ML estimates (not calculations).

With ML-HSE06, we obtain for PdMgSr3O6 in R-3c, no. 167 an electronic contribution to the polarizability of 18.1 Å³ per formula unit.
Calculations on double perovskite CrCa2SbO6 with ML-r²SCAN+U and HSE06 yield an electronic contribution to the polarizability of 14.0 Å³ per formula unit.
With ML-HSE06, we obtain for Ge2MoTe4S2 in P3m1 an electronic contribution to the polarizability of 46.1 Å³ per formula unit.
Calculations on Ca3TeS2 in P-3m1, no. 164 with ML-HSE06 yield an electronic contribution to the polarizability of 20.8 Å³ per formula unit.
Calculations on Ca4Sb2O in I4/mmm with ML-r²SCAN and r²SCAN+rVV10 yield an electronic contribution to the polarizability of 28.3 Å³ per formula unit.
With ML-HSE06, we obtain for ScBa4PO8 in P1, no. 1 an electronic contribution to the polarizability of 25.2 Å³ per formula unit.
Calculations on LaLiTeS in C2/m, no. 12 with ML-HSE06 yield an electronic contribution to the polarizability of 16.5 Å³ per formula unit.
With ML-r²SCAN and HSE06, we obtain for LiTaSF4 in Imm2 an electronic contribution to the polarizability of 10.0 Å³ per formula unit.